Surrogate-model predictions

With ML-estimated r2SCAN+rVV10, we obtain for a film of P21/m TaSe3 (001) on F-43m TiNiSn (110) (remark: this method failed a lab check: work of separation) a work of separation of 1.7 J/m².